Estimates for ideal, clean interfaces

According to ML-r²SCAN+rVV10, the interface between La(001) and CaO(110) (rock salt type) (remark: this method failed a lab check: a work of adhesion's change between two substrates) has a work of separation of 1.56 J m⁻².
According to ML-r²SCAN+rVV10, In(101) on TaN-ended TaN(0001) (ε-TaN structure) (remark: this method has passed no lab check, and failed one on pairs that react) has a work of separation of 1.25 J m⁻².
According to ML-r²SCAN+rVV10, NbBO4(100) [I41/amd] covered by Sc2O2S(0001) [P63/mmc] has a work of separation of 1.23 J m⁻².
According to ML-r²SCAN+rVV10, Li(110) [Im-3m] covered by FePt(100) [P4/mmm] has a work of separation of 3.37 J m⁻².
At the ML-r²SCAN+rVV10 level, PbTiO3(100) [Pm-3m] covered by CuFeO2(01-12) [R-3m] shows a work of separation of 0.97 J m⁻².
At the ML-r²SCAN+rVV10 level, V3Sb(100) [Pm-3n] covered by Co(111) [Fm-3m] shows a work of separation of 4 J m⁻².
According to ML-r²SCAN+rVV10, Zr3Te(110) [I-4] covered by CoGe2(111) [Cmce] has a work of separation of 4.16 J m⁻².
According to ML-r²SCAN+rVV10, Ag(100) [Fm-3m] covered by Mo3B2(201) [P4/mbm] has a work of separation of 2.53 J m⁻².
According to ML-r²SCAN+rVV10, CuAlO2(10-10) [P63/mmc] covered by LaGa2(10-11) [P6/mmm] (remark: this method failed a lab check: work of separation) has a work of separation of 1.22 J m⁻².
At the ML-r²SCAN+rVV10 level, BaMg2As2(0001) [P-3m1] covered by Zr(0001) [P63/mmc] (remark: this method failed a lab check: work of separation) shows a work of separation of 1.59 J m⁻².
According to ML-r²SCAN+rVV10, Pd2Si(0001) [P-62m] covered by LaSn3(111) [Pm-3m] has a work of separation of 2.41 J m⁻².
According to ML-r²SCAN+rVV10, P21/c MoO2(010) on P-31m Ta2N(11-2-1) has a work of separation of 3.06 J m⁻².
At the ML-r²SCAN+rVV10 level, TiSi2(111) [Fddd] covered by NiSb(10-11) [P63/mmc] shows a work of separation of 2.6 J m⁻².
According to ML-r²SCAN+rVV10, the interface between Ce(001) and Ti-ended Ti2SnC(0001) (211 MAX type) (remark: this method has passed no lab check, and failed one on pairs that react) has a work of separation of 2.84 J m⁻².
According to ML-r²SCAN+rVV10, Fm-3m Ag(110) on I4/mmm TiAl3(001) has a work of separation of 2.35 J m⁻².
At the ML-r²SCAN+rVV10 level, ZrIr3(111) [Pm-3m] covered by Mo3Al2C(100) [P4132] shows a work of separation of 4.71 J m⁻².
According to ML-r²SCAN+rVV10, ZnGeN2(100) [Pna21] covered by Ti2InN(0001) [P63/mmc] (remark: this method failed a lab check: work of separation) has a work of separation of 4.12 J m⁻².
At the ML-r²SCAN+rVV10 level, LaPd3(110) [Pm-3m] covered by SiTe2(0001) [P-3m1] shows a work of separation of 1.88 J m⁻².
According to ML-r²SCAN+rVV10, PdTe2(0001) [P-3m1] covered by Ti2N(111) [P42/mnm] has a work of separation of 2.63 J m⁻².
According to ML-r²SCAN+rVV10, CdS(110) [F-43m] covered by NaTmS2(10-14) [R-3m] has a work of separation of 0.64 J m⁻².
At the ML-r²SCAN+rVV10 level, CuInTe2(110) [I-42d] covered by HfH2(101) [I4/mmm] (remark: this method failed a lab check: work of separation) shows a work of separation of 1.19 J m⁻².
According to ML-r²SCAN+rVV10, NaMgAs(101) [P4/nmm] covered by Cs(100) [Im-3m] (remark: this method failed a lab check: work of separation) has a work of separation of 0.31 J m⁻².
According to ML-r²SCAN+rVV10, Nb6C5(11-1) [C2/m] covered by HgIn(10-14) [R-3m] has a work of separation of 2.37 J m⁻².
According to ML-r²SCAN+rVV10, Ir3Si4(100) [Pnma] covered by Mo2B(101) [I4/mcm] has a work of separation of 4.8 J m⁻².